amorphous Sb85Sr8Y7 oxynitride with 21% N / an ML model of a learned potential / density: 5.05 g/cm^3
Pd4ZnFe3 [Imm2] / ML-r2SCAN / electrical resistivity at 300 K: 8.2 uOhm cm
Rh3Tc2 [Pnn2, no. 34] / ML-r2SCAN / predicted Eg: 0.00 eV
RbMgF3 [P63/mmc], O on F's site / ML-r2SCAN with HSE06 band edges (remark: further charges may be stable) / trap level Et − Ev (1+/0): 1.67 eV